Estimated by a model fitted to DFT

monoclinic HfO2, La on Hf's site next to interstitial Mn by ML-estimated HSE06 => binding energy (Fermi level at the conduction band's bottom) 0.05 eV
wurtzite aluminum nitride, complex of the vanadium interstitial and a lithium-for-aluminum substitution by ML-hybrid DFT (HSE06) => E_bind (Li(Al)^1- + vanadium(i)^3+ -> (Li(Al)–vanadium(i))^2+, positive means attraction) 3.4 eV
4H-SiC, O_Si-F_i complex by ML-estimated HSE06 => binding energy (positive if they attract) (O_Si(+1) + F_i(-1) → O_Si–F_i(0)) 2.59 eV
InGaZnO4 (space group P2/m), Al on the Zn sublattice and substitutional Nb on the Ga site side by side, an ordered alloy by ML-HSE06 => defect-pair binding energy for Al_Zn(+1) + Nb_Ga(+2) → Al_Zn–Nb_Ga(+3) -0.54 eV
β-Ga2O3, B in place of one Ga atom next to a La atom occupying a Ga site by estimated HSE06 => binding energy of the complex formed via B_Ga(+1) + La_Ga(0) → B_Ga–La_Ga(+1) 0.83 eV
baddeleyite (ZrO2), one Lu atom in place of a host Zr atom in the first coordination shell of a single Ti atom replacing Zr by ML-estimated HSE06 => Fermi-level-dependent binding energy at the host's own trapped hole's level 0.14 eV
rutile TiO2 (space group P42/mnm), N-on-O substitution next to substitutional K on the Ti site by estimated HSE06 => binding energy of the pair in charge state +4 1.63 eV
theta-Al2O3 (space group C2/m), substitutional B on the Al sublattice next to C substituting for Al by ML-HSE06 => pair binding energy (B_Al(0) + C_Al(-1) → B_Al–C_Al(-1)) 0.66 eV